Estimated by a model fitted to DFT

{"formula": "PtTe2 (0001) [P-3m1] on top of WC (10-10) [P-6m2]", "xc": "ML-r²SCAN+rVV10", "ideal work of separation [J m⁻²]": 1.03}
{"formula": "P4/mmm MnGa(001) on P4/nmm LaCuOSe(101)", "xc": "ML-r²SCAN+rVV10", "remark": "this method failed a lab check: work of separation", "ideal work of separation [J m⁻²]": 1.75}
{"formula": "Pnma NiGe(001) on Pm-3m HoHg(100)", "xc": "ML-r²SCAN+rVV10", "ideal work of separation [J m⁻²]": 3.18}
{"formula": "Pd2B (010) [Pnnm] on top of Ni3Ge (100) [Pm-3m]", "xc": "ML-r²SCAN+rVV10", "ideal work of separation [J m⁻²]": 4.16}
{"formula": "MgB2 (10-10) [P6/mmm] on top of V6Si5 (011) [Ibam]", "xc": "ML-r²SCAN+rVV10", "ideal work of separation [J m⁻²]": 4.79}
{"formula": "WC (10-10) [P-6m2] on top of Zr2InN (10-10) [P6_3/mmc]", "xc": "ML-r²SCAN+rVV10", "ideal work of separation [J m⁻²]": 2.53}
{"formula": "Im-3m Li(110) on P6/mmm HfB2(10-11)", "xc": "ML-r²SCAN+rVV10", "ideal work of separation [J m⁻²]": 2.25}
{"formula": "BaNb2O6 (010) [C222_1] on top of InTaO4 (110) [P2/c]", "xc": "ML-r²SCAN+rVV10", "ideal work of separation [J m⁻²]": 1}
{"formula": "Fe2O3 (10-11) [R-3c] on top of GaN (10-10) [P6_3mc]", "xc": "ML-r²SCAN+rVV10", "ideal work of separation [J m⁻²]": 1.81}
{"formula": "Pm-3n Mo3Ge(110) on R32 Ni3Se2(10-11)", "xc": "ML-r²SCAN+rVV10", "ideal work of separation [J m⁻²]": 3.05}
{"formula": "Lu (10-11) [P6_3/mmc] on top of Cu2ZnGeSe4 (101) [I-42m]", "xc": "ML-r²SCAN+rVV10", "remark": "this method failed a lab check: work of separation", "ideal work of separation [J m⁻²]": 3.23}
{"formula": "Re (0001) bonded to YOF (0001)", "xc": "ML-r²SCAN+rVV10", "remark": "this method failed a lab check: a work of adhesion's change between two substrates", "ideal work of separation [J m⁻²]": 0.54}
{"formula": "Sc2C (0001) [P-3m1] on top of LiCoO2 (0001) [R-3m]", "xc": "ML-r²SCAN+rVV10", "remark": "this method failed a lab check: work of separation", "ideal work of separation [J m⁻²]": 0.84}
{"formula": "HfN (100) [Fm-3m] on top of Pr2O2Te (101) [I4/mmm]", "xc": "ML-r²SCAN+rVV10", "remark": "this method failed a lab check: work of separation", "ideal work of separation [J m⁻²]": 0.92}
{"formula": "Sr2Ta2O7 (010) [Cmcm] on top of BaZrO3 (100) [Pm-3m]", "xc": "ML-r²SCAN+rVV10", "ideal work of separation [J m⁻²]": 1.19}
{"formula": "Ti3InN (100) [Pm-3m] on top of Pd2B (010) [Pnnm]", "xc": "ML-r²SCAN+rVV10", "ideal work of separation [J m⁻²]": 3.11}
{"formula": "ScGe (111) [Cmcm] on top of Pd2B (101) [Pnnm]", "xc": "ML-r²SCAN+rVV10", "ideal work of separation [J m⁻²]": 2.73}
{"formula": "Pd3P2S8 (0001) [P-3m1] on top of SnSe2 (0001) [P-3m1]", "xc": "ML-r²SCAN+rVV10", "ideal work of separation [J m⁻²]": 0.13}
{"formula": "Os (0001) bonded to W2C (111)", "xc": "ML-r²SCAN+rVV10", "remark": "this method has passed no lab check, and failed one on pairs that react", "ideal work of separation [J m⁻²]": 4.4}
{"formula": "V3Si (100) [Pm-3n] on top of W (100) [Im-3m]", "xc": "ML-r²SCAN+rVV10", "ideal work of separation [J m⁻²]": 6.1}
{"formula": "AgInS2 (101) [I-42d] on top of AgGaSe2 (101) [I-42d]", "xc": "ML-r²SCAN+rVV10", "ideal work of separation [J m⁻²]": 0.83}
{"formula": "LiTl (110) [Pm-3m] on top of RhSi (110) [P2_13]", "xc": "ML-r²SCAN+rVV10", "ideal work of separation [J m⁻²]": 1.79}
{"formula": "TiAl (101) bonded to zinc blende-structured BN (110)", "xc": "ML-r²SCAN+rVV10", "remark": "this method failed its lab check", "ideal work of separation [J m⁻²]": 2.31}
{"formula": "Li (110) [Im-3m] on top of Pt2Si3 (10-10) [P6_3/mmc]", "xc": "ML-r²SCAN+rVV10", "ideal work of separation [J m⁻²]": 2.15}